Estimated by a model fitted to DFT

Pt3Si(110) [C2/m] grown on MgV2O6(001) [C2/m] by ML-predicted r²SCAN+rVV10 (remark: this method failed a lab check: work of separation) => work of separation (WoS) 0.9 J m-2
Pt3Sn(111) on top of TaN-terminated Ta2N(10−11) by ML-predicted r²SCAN+rVV10 (remark: this method has passed no lab check, and failed one on pairs that react) => interfacial cleavage energy 3.1 J m-2